Machine-learning estimates for real and hypothetical materials (not first-principles results)

We ran ML-r2SCAN+rVV10 with HSE06 band edges on the HfSiS/single-layer MoSSe (S side down) junction (remark: this method failed a lab check) and found that its electron Schottky barrier is 0.48 eV.

We ran ML-r2SCAN+rVV10 with HSE06 band edges on the Mg (10-10)/single-layer ZrSe2 junction (remark: this method failed a lab check) and found that its electron Schottky barrier is 0.21 eV.

When the Ca2N/single-layer GeS junction is calculated with ML-r2SCAN+rVV10 with HSE06 band edges (remark: this method failed a lab check), the electron Schottky barrier is 0.94 eV.

We ran ML-r2SCAN+rVV10 with HSE06 band edges on monolayer PbI2 on Hf(0001) (remark: this method failed a lab check) and found that its electron Schottky barrier is 1.18 eV.

We ran ML-r2SCAN+rVV10 with HSE06 band edges on monolayer WSSe (S side down) on Ta(111) (remark: this method failed a lab check) and found that its electron Schottky barrier is 0.69 eV.

We ran ML-r2SCAN+rVV10 with HSE06 band edges on the Zn (10-10)/single-layer PdS2 junction (remark: this method failed a lab check) and found that its electron Schottky barrier is 0.53 eV.

We ran ML-r2SCAN+rVV10 with HSE06 band edges on monolayer PtSe2 on Au(110) (remark: this method failed a lab check) and found that its electron Schottky barrier is 0.79 eV.

We ran ML-r2SCAN+rVV10 with HSE06 band edges on the Hf (0001)/single-layer WS2 junction (remark: this method failed a lab check) and found that its electron Schottky barrier is 0.83 eV.